compound, space group, theory, remark, result
amorphous SiO2/HfO2 with an oxide layer of 50% Ac and 50% Li, -, ML-r²SCAN, a learned potential made the glass; this method failed a lab check; the HfO2 is largely crystalline, ΔVth -0.764 V
BiFe2V3O12 (01-1), "P-1, #2", ML-r²SCAN, -, valence band maximum below the vacuum level 7.08 eV